Q: What does ML-r2SCAN+rVV10 give for In–Ge–Te glass (19 at.% In, 8 at.% Ge and 73 at.% Te) (remark: a learned potential made the glass)?
A: The Young's modulus is 22.7 GPa.

Q: What does ML-r2SCAN+rVV10 with HSE06 band edges give for Pm-3m RbGeI3(110) on Fm-3m PbSe(100)?
A: The valence offset (film less substrate) is -0.12 eV.

Q: What does ML-HSE06 + spin-orbit coupling give for an In0.5625Al0.25Ga0.1875As/In0.1875Al0.8125As0.75Sb0.25 heterostructure (substrate: GaSb(001)) (remark: this method failed a lab check)?
A: The electron barrier from the first layer into the second is 0.70 eV.

Task: estimate the ML-r2SCAN result for a Nb3Te contact to AlGaN2(000-1).
Answer: interface energy 0.56 J/m²